Surrogate-model predictions for real and hypothetical materials.

We ran ML-r²SCAN+rVV10 with HSE06 band edges on TiN(001) on Y2SiO5(001) (X2 oxyorthosilicate structure) and found that its electron barrier is 2.2 eV.